Surrogate-model predictions

At the ML-HSE level, Li on Ga's site next to Y on Ga's site in wurtzite GaN (space group P63mc) shows an E_bind (isolated defects minus complex) for neutral pair from neutral constituents of 0.35 eV.

According to ML-HSE, a vacant nitrogen site neighboring substitutional molybdenum on the aluminum site in wurtzite aluminum nitride has an E_bind (isolated defects minus complex) for Mo_Al^•• + Va_N^• → (Mo_Al–Va_N)^••• of -0.43 eV.

According to surrogate HSE, Fe on Hf's site next to N on O's site in HfZrO4 (space group Pc) (an ordered alloy) has an E_bind (isolated defects minus complex) for neutral pair from neutral constituents of 1.65 eV.

At the ML-estimated HSE level, substitutional nitrogen on the oxygen site neighboring substitutional iron on the hafnium site in m-hafnia shows an E_bind (isolated defects minus complex) for Fe_Hf′ + N_O^× → (Fe_Hf–N_O)′ of 0.53 eV.